Estimates, from a fitted model

# ML-estimated forbidden gap [eV]; ML-estimated Debye θ [K]
BaHgGeS4 3.12 200
Yb0.99As0.01Te 1.67 190
tetragonal Cd12Si8.5Ge8.5Bi8O58 (P-4, tetragonal) 3.47 350
orthorhombic CaZrO0.66S2.34 (Pnma, orthorhombic) 2.45 370
SrGe0.85Si0.15S3 2.98 280
In2PbSe3 1.15 160
Zn0.9Fe0.1O 3.26 420
In0.01Ga0.98As0.99P0.02 1.42 340
AlAs0.85Sb0.15 1.83 370
TlGdS2 2.19 200
Ca2Ga0.06Y0.94NbO6 4.00 530
Rb2ZnSn0.8Si0.2 0.80 150
Cs2CdSnCl8 4.36 140
Sc1.9Co0.1TiO5 3.03 610
Rb3Yb2.4Er0.6P4S16 2.06 210
Ni0.9Fe0.1O 3.72 590